Rough figures, taken from calculations and perturbed at random.

If you need the segregation energy from the bulk for Al for Si in plane 2 (site 3, with 2 Ge and 2 Si as neighbours) at a contact of amorphous Ti0.50(Si,Ge)0.50 on Si0.5Ge0.5, wide sample 6, approximate HSE06 + SOC gives about -0.31 eV.
The approximate r²SCAN (VASP, relaxed) data give the segregation energy from the bulk for B substituting for Ge in atomic layer 1 (site 6, coordinated by 1 Ti, 1 Ge and 2 Si) in wide sample 6 of the interface between Si0.5Ge0.5 and amorphous Ti0.50(Si,Ge)0.50 as about 0.21 eV.
Question: For B substituting for Ge in plane 4 (site 3, 2 Ge and 2 Si neighbors) at the a-Ti0.50(Si,Ge)0.50/Si0.5Ge0.5 interface, sample 1, what is the segregation energy from the bulk in approximate HSE06 + SOC? Answer: about -0.27 eV.
Approximate r²SCAN (Ansatz, on VASP's structure) puts the segregation energy from the bulk for silicon contacted by amorphous Ti0.50Si0.50 (sample 19) with S in place of Si at site 1 of plane 2 (4 neighboring Si atoms) at about -1.87 eV.
Turning to In for Si in the film (site 22, with 8 Ti and 2 Si as neighbours) at a contact of amorphous Ti0.50Si0.50 on Si, wide sample 4, the approximate HSE06 (VASP, unrelaxed) segregation energy from the bulk amounts to about -0.7 eV.
With exchange and correlation described by approximate r²SCAN (VASP, relaxed), the segregation energy from the bulk for Ga substituting for Ge in plane 5 (site 3, 3 Ge and 1 Si neighbors) at the a-Ti0.50(Si,Ge)0.50/Si0.5Ge0.5 interface, sample 9 is about -0.39 eV.
Density functional theory with approximate HSE06 (VASP, unrelaxed) puts the segregation energy from the bulk for In for Si in plane 1 (site 1, with 1 Ti and 4 Si as neighbours) at a contact of amorphous Ti0.50Si0.50 on Si, wide sample 10 at -0.37 eV.
Approximate r²SCAN (Ansatz, on VASP's structure) | sample 13 of Si0.5Ge0.5 contacted by amorphous Ti0.50(Si,Ge)0.50 with the Si atom at site 1 of plane 2 (adjacent to 1 Ge and 3 Si) replaced by Ga | segregation energy from the bulk | 0.01 eV
Approximate HSE06 + SOC predicts the segregation energy from the bulk for silicon contacted by amorphous Mo0.33Si0.67 (sample 2) with Sn in place of Si at site 1 of plane 3 (4 neighboring Si atoms) to be 0.3 eV.
Approximate r²SCAN (VASP, relaxed) puts the segregation energy from the bulk for antimony incorporated on the silicon site surrounded by 2 Ti, 2 Ge and 2 Si (plane 1, site 2) in sample 4 of Si0.5Ge0.5 contacted with amorphous Ti0.33(Si,Ge)0.67 at about -0.8 eV.
For the C impurity with 1 titanium and 1 silicon neighbours in a cavity of the amorphous Ti0.50Si0.50 overlayer contacting the Si substrate (site 1 of wide sample 8), we find the approximate r²SCAN (VASP, relaxed) segregation energy from the bulk to be -0.6 eV.
Checked the approximate r²SCAN (VASP, unrelaxed) segregation energy from the bulk for P in a void of the film (site 3, with 1 Ti and 4 Si as neighbours) at a contact of amorphous Ti0.50Si0.50 on Si, sample 6 and got 2.0 eV.
Within the approximate r²SCAN (VASP, relaxed) approximation, the segregation energy from the bulk for silicon contacted by amorphous Ti0.50Si0.50 (sample 23) with Ga in place of Si at site 1 of plane 2 (4 neighboring Si atoms) takes the value -0.41 eV.
For reference, the approximate r²SCAN (VASP, relaxed) segregation energy from the bulk for the In-for-Si substitution in layer 2 of a-Ti0.50Si0.50/Si interface sample 19 (site 4, NN: 1 Ti + 4 Si) is -0.97 eV.
The approximate r²SCAN (VASP, relaxed, k points: 4) prediction for the segregation energy from the bulk of As for Si in plane 3 (site 1, with 3 Ge and 1 Si as neighbours) at a contact of amorphous Ti0.50(Si,Ge)0.50 on Si0.5Ge0.5, sample 7 is -0.67 eV.
Checked the approximate r²SCAN (VASP, unrelaxed, k points: 3, spin orbit: False) segregation energy from the bulk for In_Ge at film site 15 of the a-Ti0.50(Si,Ge)0.50/Si0.5Ge0.5 contact (wide sample 4, neighbors: 5 Ti, 2 Ge, 2 Si) and got about -0.41 eV.
